Estimates for ideal, clean interfaces

Calculations on NbIr3(100) covered by TiAl(110) with estimated r2SCAN+rVV10 yield an interfacial work of separation of 6.55 J m-2.
Calculations on Ru7B3(10-10) covered by TaB(010) with estimated r2SCAN+rVV10 yield an interfacial work of separation of 5.43 J m-2.
Calculations on ZnCr2O4(110) covered by Al(100) with estimated r2SCAN+rVV10 (remark: this method failed a lab check: work of separation) yield an interfacial work of separation of 2.32 J m-2.
With estimated r2SCAN+rVV10, we obtain for P21212 Pd7Se4(010) on I-42d AgInS2(101) (remark: this method failed a lab check: work of separation) an interfacial work of separation of 1.26 J m-2.
Calculations on Cu2O(111) covered by Ba4Ta2O9(0001) with estimated r2SCAN+rVV10 yield an interfacial work of separation of 0.71 J m-2.
With estimated r2SCAN+rVV10, we obtain for Sr3BiN(110) covered by HoHg(110) (remark: this method failed a lab check: work of separation) an interfacial work of separation of 1.28 J m-2.
Calculations on MgPd(100) covered by TmAu(111) with estimated r2SCAN+rVV10 yield an interfacial work of separation of 2.85 J m-2.
Calculations on I41/amd Sn(110) on Pnnm InS(100) with estimated r2SCAN+rVV10 (remark: this method failed a lab check: work of separation) yield an interfacial work of separation of 0.5 J m-2.
With estimated r2SCAN+rVV10, we obtain for BaSe3(001) covered by cubic ZnS(100) an interfacial work of separation of 1.16 J m-2.
Calculations on Cs2O(10-14) covered by AlAs(110) with estimated r2SCAN+rVV10 yield an interfacial work of separation of 0.46 J m-2.
With estimated r2SCAN+rVV10, we obtain for Ti2C(111) covered by ZrRu(111) an interfacial work of separation of 4.62 J m-2.
With estimated r2SCAN+rVV10, we obtain for Fdd2 Au2O3(100) on R-3m Ca2AsI(0001) an interfacial work of separation of 0.35 J m-2.
With estimated r2SCAN+rVV10, we obtain for Mo2N(001) covered by IrO2(100) an interfacial work of separation of 4.06 J m-2.
Calculations on Pm-3m ScRh3(111) on P-6m2 LiPd(0001) with estimated r2SCAN+rVV10 yield an interfacial work of separation of 3.41 J m-2.
With estimated r2SCAN+rVV10, we obtain for ZrPtGe(001) covered by ZrN(100) an interfacial work of separation of 2.47 J m-2.
Calculations on Li(111) covered by cubic NbN(100) with estimated r2SCAN+rVV10 yield an interfacial work of separation of 1.8 J m-2.